Predictions of a model fitted to DFT for known or invented materials (not calculations):

[ML-r2SCAN] Y3Sn2Cu (Immm): ε_2 at 0.5 eV excluding the intraband (Drude) term = 27.8
[ML-r2SCAN] ScMgPtGa (F-43m): ε_2 at 0.5 eV excluding the intraband (Drude) term = 46
[ML-r2SCAN+rVV10] Sc4RhTe2Se (P2/m): ε_2 at 0.5 eV excluding the intraband (Drude) term = 32.9
[ML-r2SCAN] Ga2MoAl (Fm-3m): ε_2 at 0.5 eV excluding the intraband (Drude) term = 18.6
[ML-r2SCAN] Ni5PtZn2 (R-3): ε_2 at 0.5 eV excluding the intraband (Drude) term = 93
[ML-r2SCAN] HfTa2In2 (P4/mbm): ε_2 at 0.5 eV excluding the intraband (Drude) term = 33.5
[ML-r2SCAN] Sr3CaZn4 (P4/mmm): ε_2 at 0.5 eV excluding the intraband (Drude) term = 74
[ML-r2SCAN] YLaGe4 (Amm2): ε_2 at 0.5 eV excluding the intraband (Drude) term = 59
[ML-r2SCAN] AlHf5P6 (Pmn2_1): ε_2 at 0.5 eV excluding the intraband (Drude) term = 52
[ML-r2SCAN] HfZr2NiCu2Au3 (P-42m): ε_2 at 0.5 eV excluding the intraband (Drude) term = 56
[ML-r2SCAN] Sc2Ni2Mn (Amm2): ε_2 at 0.5 eV excluding the intraband (Drude) term = 69
[ML-r2SCAN+rVV10] LaGdGa2Rh2 (P4/nmm): ε_2 at 0.5 eV excluding the intraband (Drude) term = 56
[ML-r2SCAN] Y9Mg23HgS2 (Fm-3m): ε_2 at 0.5 eV excluding the intraband (Drude) term = 105
[ML-r2SCAN+rVV10] ordered Ge0.25Si0.75Te (R3m): ε_2 at 0.5 eV excluding the intraband (Drude) term = 21.7
[ML-r2SCAN] Ag12Nb3V (I4_1md): ε_2 at 0.5 eV excluding the intraband (Drude) term = 94
[ML-r2SCAN] OsAuSn2 (P-3m1): ε_2 at 0.5 eV excluding the intraband (Drude) term = 24.7
[ML-r2SCAN] HfPdIn5 (P4/mmm): ε_2 at 0.5 eV excluding the intraband (Drude) term = 62
[ML-r2SCAN] Sc6GaSe2S3 (C2/m): ε_2 at 0.5 eV excluding the intraband (Drude) term = 34.3
[ML-r2SCAN] Ag21Se10S5 (Cmm2): ε_2 at 0.5 eV excluding the intraband (Drude) term = 18.1
[ML-r2SCAN] La2AgGa2 (P4/mbm): ε_2 at 0.5 eV excluding the intraband (Drude) term = 59
[ML-r2SCAN] NiIr2 (P4/nmm): ε_2 at 0.5 eV excluding the intraband (Drude) term = 192
[ML-r2SCAN] SmFe2Si2 (I4/mmm): ε_2 at 0.5 eV excluding the intraband (Drude) term = 33.6
[ML-r2SCAN] ZrPdSb (P-6m2): ε_2 at 0.5 eV excluding the intraband (Drude) term = 21.3
[ML-r2SCAN] Cr2CoPt2 (I4/mmm): ε_2 at 0.5 eV excluding the intraband (Drude) term = 85